Estimates, from a fitted model

# ML-estimated bandgap [eV]; ML-estimated average volume per atom [Å³]; ML-estimated total thermal conductivity [W/(m K)]
SnRb<sub>2</sub>I<sub>5</sub>Cl is 1.5 40.6 0.404
Lu<sub>3</sub>NaP<sub>2</sub>Se<sub>10</sub> is 2.0 25.2 1.10
Sn<sub>4</sub>Ba<sub>6</sub>Ag<sub>3</sub>S<sub>16</sub> is 2.0 26.2 0.72
HfCs<sub>4</sub>Ge<sub>4</sub>S<sub>12</sub> is 2.7 29.2 0.68
Ga<sub>2</sub>Rb<sub>2</sub>P<sub>2</sub>O<sub>9</sub> is 6.0 15.68 2.06
CoCu2GeSe4 is 1.3 21.4 2.69
Ga13GdGe3O15 is 3.1 14.96 4.81
Ca<sub>4</sub>SbPO is 1.6 23.7 1.78